ML estimates for real and hypothetical materials (not simulated directly).

Crystal & Space group & Method & α_V/3 at room temperature [×10⁻⁶ K⁻¹] \\
\hline
YPdSb & F-43m & ML-r²SCAN & 10.8 \\